Surrogate-model predictions

Within ML-predicted r2SCAN+rVV10, CoPt(001)/Sr2NI(10-14) (remark: this method failed a lab check: work of separation) is found to have a work of separation of 1.19 J/m². Ti9Se2(010)/Rb2PtCl6(110) was studied in ML-predicted r2SCAN+rVV10 (remark: this method failed a lab check: work of separation), where its work of separation equals 1.31 J/m². Within ML-predicted r2SCAN+rVV10, ScTaO4(010)/BaCl2(001) is found to have a work of separation of 0.63 J/m². Fm-3m Co2FeAl(111) on Pm-3m MgAg(100) was studied in ML-predicted r2SCAN+rVV10, where its work of separation equals 2.96 J/m². Within ML-predicted r2SCAN+rVV10, ErNiSb(110)/LiO(10-12) is found to have a work of separation of 3.2 J/m². Within ML-predicted r2SCAN+rVV10, Pm-3m YAg(110) on Pm-3m LaPd3(110) is found to have a work of separation of 3.25 J/m². Within ML-predicted r2SCAN+rVV10, TmTl(111)/MoSe2(0001) (remark: this method failed a lab check: work of separation) is found to have a work of separation of 1.21 J/m². Pt2Si(112)/Ba2ZrO4(001) was studied in ML-predicted r2SCAN+rVV10 (remark: this method failed a lab check: work of separation), where its work of separation equals 1.29 J/m². Within ML-predicted r2SCAN+rVV10, LiO(0001)/Mg4Nb2O9(0001) is found to have a work of separation of 1.83 J/m². Within ML-predicted r2SCAN+rVV10, CdCl2(0001)/Ag3PSe4(010) is found to have a work of separation of 0.22 J/m². Pb(001) on SrF2(110) was studied in ML-predicted r2SCAN+rVV10 (remark: this method failed a lab check: a work of adhesion's change between two substrates), where its work of separation equals 0.28 J/m². Within ML-predicted r2SCAN+rVV10, Sr(111) on Ru-terminated RuSi(111) (remark: this method has passed no lab check, and failed one on pairs that react) is found to have a work of separation of 2.51 J/m². Within ML-predicted r2SCAN+rVV10, ThRh3(100)/BaO2H2(001) (remark: this method failed a lab check: work of separation) is found to have a work of separation of 1.06 J/m². Within ML-predicted r2SCAN+rVV10, Na(100)/Cu(111) is found to have a work of separation of 1.19 J/m². Ni2Si(100)/RbDyO2(10-14) was studied in ML-predicted r2SCAN+rVV10 (remark: this method failed a lab check: work of separation), where its work of separation equals 1.61 J/m². Se(10-10)/ScAlN2(010) [wurtzite (10-10)] was studied in ML-predicted r2SCAN+rVV10, where its work of separation equals 1.13 J/m². Co2MnSi(111)/TiSb2(101) was studied in ML-predicted r2SCAN+rVV10, where its work of separation equals 3.13 J/m². Within ML-predicted r2SCAN+rVV10, Ru(0001) on zinc blende-structured BN(110) (remark: this method failed its lab check) is found to have a work of separation of 2.07 J/m². TaB2(10-11)/Sm2O2Te(101) was studied in ML-predicted r2SCAN+rVV10 (remark: this method failed a lab check: work of separation), where its work of separation equals 1.13 J/m². Within ML-predicted r2SCAN+rVV10, Cu(111)/MgSe2(100) (remark: this method failed a lab check: work of separation) is found to have a work of separation of 1.07 J/m². Ag(111) on PtSi(210) was studied in ML-predicted r2SCAN+rVV10 (remark: this method has passed no lab check, and failed one on pairs that react), where its work of separation equals 1.96 J/m². NdGa2(0001)/TiSi2(010) [Cmcm] was studied in ML-predicted r2SCAN+rVV10, where its work of separation equals 3.14 J/m². HfH2(101)/V8N(100) was studied in ML-predicted r2SCAN+rVV10, where its work of separation equals 3.65 J/m². Ru2Si(010)/YIr2(100) was studied in ML-predicted r2SCAN+rVV10, where its work of separation equals 3.88 J/m². PtIn2(110)/CaBr2(010) was studied in ML-predicted r2SCAN+rVV10 (remark: this method failed a lab check: work of separation), where its work of separation equals 0.54 J/m². BeS(100)/IrF3(10-14) was studied in ML-predicted r2SCAN+rVV10, where its work of separation equals 2.93 J/m². AuSn(10-11)/SmRh(111) was studied in ML-predicted r2SCAN+rVV10, where its work of separation equals 2.66 J/m². Within ML-predicted r2SCAN+rVV10, Zr3AlN(010)/Rb2PtCl6(111) (remark: this method failed a lab check: work of separation) is found to have a work of separation of 2.04 J/m². Al(100)/PtSi(101) was studied in ML-predicted r2SCAN+rVV10, where its work of separation equals 2.58 J/m². SrPd5(10-10)/LiZn(100) was studied in ML-predicted r2SCAN+rVV10, where its work of separation equals 3.32 J/m². Within ML-predicted r2SCAN+rVV10, TiGa3(112)/PtAl(110) is found to have a work of separation of 2.7 J/m². LaSn3(100)/ThN(110) was studied in ML-predicted r2SCAN+rVV10, where its work of separation equals 1.85 J/m².